Co5 V1 Zn2 in I4/mmm / ML-r²SCAN / plasma frequency ω_p: 3.49 eV
SrPt2Al2 in I4/mmm / ML-r²SCAN / plasma frequency ω_p: 5.75 eV
Al4 Cu3 Ga4 Ni1 in R3m / ML-r²SCAN / plasma frequency ω_p: 7.29 eV
Ga1 La2 Ni3 Zn4 in P-4m2 / ML-r²SCAN / plasma frequency ω_p: 4.04 eV
TiCa2C2 in C2/c / ML-r²SCAN / plasma frequency ω_p: 1.65 eV
Ga1 Pt1 Rh1 Zr1 in I-4m2 / ML-r²SCAN / plasma frequency ω_p: 2.25 eV
Pt2 Sc1 Si1 Zn1 in R3 / ML-r²SCAN / plasma frequency ω_p: 3.16 eV
Al3 Cu2 Zr2 in Cmcm / ML-r²SCAN / plasma frequency ω_p: 2.74 eV
Co1 Ga2 La2 in C2/m / ML-r²SCAN / plasma frequency ω_p: 1.85 eV
Ga1 Zn16 Zr2 in R3m / ML-r²SCAN / plasma frequency ω_p: 3.93 eV
F1 N4 Y5 in Immm / ML-r²SCAN / plasma frequency ω_p: 4.38 eV
Fe5 Mo1 V6 in Immm / ML-r²SCAN / plasma frequency ω_p: 4.03 eV
Ag3 F24 K9 Mn2 in R-3 / ML-r²SCAN+U / plasma frequency ω_p: 0.38 eV
Ga3 Mn1 in I4/mmm / ML-r²SCAN / plasma frequency ω_p: 4.62 eV
Ca1 La1 Mg4 in F-43m / ML-r²SCAN, from the Fermi surface / ⟨ω_p⟩: 3.24 eV
Bi1 Sn1 Zn2 in P6/mmm / ML-r²SCAN / plasma frequency ω_p: 8.59 eV